# Predictions of a model fitted to DFT for real and hypothetical materials (not simulated directly)

When intermetallic Ni$_{2}$CrCu (space group P4/mmm) is calculated with ML-r2SCAN (remark: probably metallic, and in good metals electrons carry most of the heat), the minimal lattice thermal conductivity (k$_{min}$) is 1.35 W m-1 K-1.
We ran ML-r2SCAN on LiNbO$_{3}$ (lithium metaniobate) (space group R3c) and found that its maximum k_t² is 27.46 %.
When intermetallic Mg$_{3}$Zn$_{2}$Al$_{8}$ (space group Cmmm) is calculated with ML-r2SCAN, the atomic volume is 18.4 Å³ per atom.
We ran ML-r2SCAN on rhenium germanide (ReGe$_{4}$) (space group I4/mmm) and found that its Poisson's ratio (μ) is 0.232.